Estimates from a network trained on simulations for real and hypothetical materials:

We ran an ML model of a learned potential on non-crystalline Se-As-Si (13 at.% As and 10 at.% Si, balance Se) and found that its specific mass is 3.83 g/cm³. When Cd15 Ge16 In1 P32 in P4̄, tetragonal is calculated with ML-HSE06, the enthalpy of formation is -0.13 eV per atom. We ran ML-r2SCAN on a BaCu/a-Al₂O₃ stack (remark: a learned potential made the glass; this method failed a lab check) and found that its EWF is 3.29 eV. When the Sr impurity in Mo at T = 850 K is calculated with ML-r2SCAN, the grain boundary segregation free energy is -2.21 eV.